Estimates, from a fitted model

Columns: ML-estimated ionization energy [electronvolts]; ML-estimated band gap [eV]
Rh0.1Ru0.9S1.97 = 5.4, 1.3
Ge2OS = 5.8, 1.9
HgI29Rb9Tl6 = 6.3, 1.7
tellurium dichloride (TeCl2) = 6.6, 2.3
CsZnSb0.97As0.03 = 3.2, 1.1
Zn0.31Sn1.69N2 = 5.5, 1.5
CH6N0.99O0.01SnCl3 = 6.7, 3.2
Sb4Si3 = 5.0, 0.68